Surrogate-model predictions

1. HfZrO4 [Pc], Zr_O substitution beside Sr at a Hf site, an ordered alloy: ML-estimated HSE06 binding energy associated with Sr_Hf(-2) + Zr_O(+2) → Sr_Hf–Zr_O(0) 1.53 eV
2. monoclinic HfO2, Nb on Hf's site next to interstitial C: estimated HSE06 charge-neutral pair binding energy 1.13 eV
3. β-Ga2O3, one Cu atom in place of a host Ga atom in the first coordination shell of the Ga vacancy: ML-predicted HSE06 neutral-state association energy 1.02 eV
4. hafnon, HfSiO4, Nb on Si's site next to Nb on Si's site: ML-estimated HSE06 binding energy (positive if they attract) (Nb_Si(0) + Nb_Si(+1) → Nb_Si–Nb_Si(+1)) 0.41 eV
5. wurtzite GaN [P63mc], P_N substitutional defect with Y substituting for Ga as its nearest neighbour: ML-estimated HSE06 fixed-charge binding energy (q = 0) -0.44 eV
6. w-AlN, Al vacancy paired with a C atom at an interstitial site: ML-predicted HSE06 binding energy of the complex formed via v_Al(-2) + C_i(0) → v_Al–C_i(-2) 3.77 eV
7. cubic InP [F-43m], nearest-neighbor pair of a Ga atom occupying a P site and Ga on the P site: ML-estimated HSE06 binding energy of the -2 complex 0.32 eV
8. bixbyite In2O3, Zr in place of one In atom beside Y substituting for In: ML-predicted HSE06 binding energy (attraction positive) for Y_In(0) + Zr_In(+1) → Y_In–Zr_In(+1) 0.07 eV
9. silicon, Ag on Si's site next to Sn on Si's site: ML-estimated HSE06 binding energy (positive if they attract) (Ag_Si(-1) + Sn_Si(0) → Ag_Si–Sn_Si(-1)) 0.31 eV
10. 4H-SiC, B substituting for C paired with Mg occupying one Si site at nearest-neighbour distance: ML-HSE06 E_B (neutral) 1.4 eV
11. molybdenite (MoS2) [P63/mmc], Ga on Mo's site next to Zn on Mo's site: ML-HSE06 reaction energy gain for Ga_Mo(-1) + Zn_Mo(-1) → Ga_Mo–Zn_Mo(-2) 0.32 eV
12. 2H-WSe2 [P63/mmc], nearest-neighbor pair of a F_i interstitial and chlorine in place of one selenium atom: surrogate HSE06 fixed-charge binding energy (q = 0) 0.7 eV